Estimates, from a fitted model

# ML-estimated volume per atom [Å³]; ML-estimated Debye temperature [kelvin]; ML-estimated shear modulus [GPa]; ML-estimated coefficient of thermal expansion [10⁻⁶/K]
Nd(MnS)3 18.0 304 37 17
CuMo6Br13 27 141 9 25
YbCrAs3 19.0 256 40 13
Co2C5SeO5 17.3 263 12 13
Cs6Sb3WO6F17 (P21) 19.2 174 10 28
Hf3GeB (Pm-3m) 17.1 334 100 7.5
EuH5O8V6 9.2 517 67 12
K3NaCdCl6 27 210 10 34
Rb15Ge4 53 105 3.1 45
CaFe2Ge2 (I4/mmm) 17.2 338 45 16
InCu0.95Ni0.05Ru2O8 11.0 468 65 7.2
Yb2Te2Se2O13 14.4 301 32 12
EuBi2HO4 15.8 222 26 16
SbH3CS3F6 15.3 183 5.3 29
MnH6C2 8.7 407 14 22
RbCoH4SO6F 11.6 334 16 21
K3InSe3 33 168 8 26
In2MgMnO6 10.7 480 80 10
potassium orthophosphate 16.4 339 17 27
Na2Co2Ga12O21 11.1 491 58 9
Pb4Ga2FeSe6Br4 28 155 13 17
K2BaCl4 31 207 10 34
SrMn2Ni3H2O10 9.9 469 59 11
CaPH5PdO7 10.1 404 24 14
Rb2CsScF6 19.9 243 16 26
C4H4O3Br4 16.2 174 5.1 31
Na5GeP3 (Pnma) 23 325 17 26
Rb0.05Tl0.95PO3 16.6 226 15 24
V2InCu2BO10 12.0 427 41 5.4
SrFMnBiS3 22 242 27 15
AgAlBaCl6 27 178 9 24
Ni2H4C3SN4 11.4 350 18 17